* GaAgAu₂Se₂S₂ (space group P1): ML-r2SCAN c_V(298 K) 0.236 kJ/(kg K)
* Co₂TaSc₂ (space group Immm): ML-r2SCAN resistivity × MFP along the best axis 10.5 ×10⁻¹⁶ Ω m²
* Th2MoOs3 (space group R-3m): ML-r2SCAN Fermi-level DOS including spin-orbit effects 0.83 per eV per atom
* Y4AuSeS (space group C2/m): ML-r2SCAN average volume per atom 24.8 Å3/atom
* C₁₄H₈Ge₂MoN₁₂ (space group P1̄): ML-r²SCAN+rVV10 maximum spin moment within an atomic sphere 1.01 μB
* Sn₉HgCa₂ (space group P4/mmm): ML-r2SCAN interband part of Im ε(ω) at a photon energy of 1.25 eV 65
* Rb₂CsAsS₃ (space group C2/c): ML-r²SCAN+rVV10 estimated E_g (direct) 2.56 eV
* GaGe₁₄Sn (space group P4/mmm): ML-r2SCAN energy of cohesion 3.65 eV per atom
* Sc2Zn6N (space group P-3m1): ML-r2SCAN net magnetization 0.000 μB/atom
* CaMg5As3P (space group I-4m2): ML-r2SCAN phonon zero-point energy E_ZP 36.8 meV/atom
* AlHPO3 (space group P21/c): ML-r²SCAN shifted to the HSE06 gap Δn (long-wavelength limit) 0.044
* BiFrS₂ (space group C2): ML-HSE06 below-gap reflectance 0.144
* MgIr4B3 (space group Pmmm): ML-r2SCAN interband part of Im ε(ω) at a photon energy of 0.75 eV 19.9
* WAg₂HfO₇ (space group P2₁2₁2₁): ML-r2SCAN effective hole mass for density of states calculations 7.2 m_e
* Fr₂S (space group Fm3̄m), at 300 kelvin: ML-r²SCAN+rVV10 median group velocity of heat-carrying phonons 1.28 km s⁻¹
* CuVCl6 (space group I4/mmm): ML-r²SCAN shifted to the HSE06 gap RI at 589 nm (along c) 2.50
* Ni₂₆Ga₈Sc₃Ba₉ (space group I4/mmm): ML-r2SCAN average interband contribution to Im(ε) in the 800–2500 nm range 34.2
* HfRuRhPt (space group Pmmm): ML-r2SCAN optical dielectric constant (real part, 633 nm) -3.2
* MnGe₂O₅ (space group Pbam): ML-r²SCAN with spin–orbit coupling spin splitting Δ_CB 0.0 meV
* Mo₂HfN₄ (space group Pbcn): ML-r2SCAN energy of cohesion 6.32 eV per atom
* SnNi₂Pr (space group Fm3̄m): ML-r2SCAN C_abs/V of a small sphere in water (400–700 nm) 18.9 μm²/μm³
* ZrCo₃ (space group Pm3̄m): ML-r2SCAN (remark: probably metallic, and in good metals electrons carry most of the heat) theoretical minimum κ_L 1.05 W/mK
* Ge₂VO₆ (space group P1̄): ML-r2SCAN ρ_calc 4.47 g/cm^3
* CaZn2Ni2O8 (space group C2/m), at 300 K: ML-r²SCAN+U lattice contribution to the thermal conductivity 6.2 W/mK